{"compound": "TaSi2(10-10)/trigonal La2O3(0001) interface, fit 2", "method": "ML-r2SCAN+rVV10", "remark": "this method failed a lab check", "work of separation [J/m²]": 1.7}